Estimated by a model fitted to DFT

Within ML-estimated r2SCAN+rVV10, the cubic Nb3Pt(110)/MgCu2-type YNi2(110) interface is found to have a work of interfacial separation of 4.69 J/m^2.
the orthorhombic CaAg(010)/hexagonal NbAu2(10-11) interface was studied in ML-estimated r2SCAN+rVV10, where its work of interfacial separation equals 2.13 J/m^2.
the face-centered cubic Pd(110)/rhombohedral Cs2O(10-14) interface was studied in ML-estimated r2SCAN+rVV10 (remark: this method failed a lab check: work of separation), where its work of interfacial separation equals 1.42 J/m^2.
Within ML-estimated r2SCAN+rVV10, the hexagonal Mg(0001)/orthorhombic Mo2C(010) interface is found to have a work of interfacial separation of 2.89 J/m^2.
the orthorhombic ZnSb(100)/cubic BaO(100) interface was studied in ML-estimated r2SCAN+rVV10, where its work of interfacial separation equals 0.4 J/m^2.
Within ML-estimated r2SCAN+rVV10, the tetragonal Y2BiO2(101)/tetragonal NbPd3(112) interface is found to have a work of interfacial separation of 1.93 J/m^2.
Fd-3m SrPd2(100) on Pm-3m RbAu(110) was studied in ML-estimated r2SCAN+rVV10 (remark: this method failed a lab check: work of separation), where its work of interfacial separation equals 1.18 J/m^2.
Within ML-estimated r2SCAN+rVV10, P2/c ZnWO4(010) on R-3 NiTiO3(10-11) is found to have a work of interfacial separation of 1.13 J/m^2.
the hexagonal Ru(10-11)/hexagonal Mg(0001) interface was studied in ML-estimated r2SCAN+rVV10, where its work of interfacial separation equals 3.14 J/m^2.
the orthorhombic NiSi(001)/orthorhombic SrSn(010) interface was studied in ML-estimated r2SCAN+rVV10, where its work of interfacial separation equals 1.61 J/m^2.
Within ML-estimated r2SCAN+rVV10, the cubic AlP(110)/rhombohedral SmSI(0001) interface is found to have a work of interfacial separation of 0.22 J/m^2.
Within ML-estimated r2SCAN+rVV10, the B2 SmRh(110)/antifluorite Na2O(111) interface (remark: this method failed a lab check: work of separation) is found to have a work of interfacial separation of 1.07 J/m^2.
the B3 BeTe(110)/cubic Rb2TeCl6(110) interface was studied in ML-estimated r2SCAN+rVV10, where its work of interfacial separation equals 0.28 J/m^2.
the orthorhombic PdSi(011)/orthorhombic K2PtS2(011) interface was studied in ML-estimated r2SCAN+rVV10 (remark: this method failed a lab check: work of separation), where its work of interfacial separation equals 0.96 J/m^2.
the body-centered cubic V(100)/cubic SiC2N4(100) interface was studied in ML-estimated r2SCAN+rVV10 (remark: this method failed a lab check: work of separation), where its work of interfacial separation equals 2.9 J/m^2.
Within ML-estimated r2SCAN+rVV10, the tetragonal TaRu(101)/hexagonal YSi2(10-10) interface is found to have a work of interfacial separation of 3.31 J/m^2.
Within ML-estimated r2SCAN+rVV10, the cubic RuTe2(100)/cubic SrSe(100) interface is found to have a work of interfacial separation of 0.44 J/m^2.
the trigonal Ag2F(10-10)/tetragonal AgAlSe2(101) interface was studied in ML-estimated r2SCAN+rVV10 (remark: this method failed a lab check: work of separation), where its work of interfacial separation equals 1.12 J/m^2.
the trigonal BaSb2O6(11-20)/tetragonal MgH2(100) interface was studied in ML-estimated r2SCAN+rVV10, where its work of interfacial separation equals 1.74 J/m^2.
Pm-3m NbIr3(110) on Pm-3m ZrIr3(111) was studied in ML-estimated r2SCAN+rVV10, where its work of interfacial separation equals 4.91 J/m^2.
the orthorhombic BiInO3(110)/trigonal BaMg2P2(10-11) interface was studied in ML-estimated r2SCAN+rVV10, where its work of interfacial separation equals 1.01 J/m^2.
Within ML-estimated r2SCAN+rVV10, the hexagonal MoN(11-20)/delafossite PtCoO2(0001) interface is found to have a work of interfacial separation of 5.33 J/m^2.
Within ML-estimated r2SCAN+rVV10, P-6m2 MoP(0001) on R-3m RbPrSe2(0001) (remark: this method failed a lab check: work of separation) is found to have a work of interfacial separation of 0.66 J/m^2.
I4/mcm W5Si3(101) on Pbcn Mo2C(010) was studied in ML-estimated r2SCAN+rVV10, where its work of interfacial separation equals 5.5 J/m^2.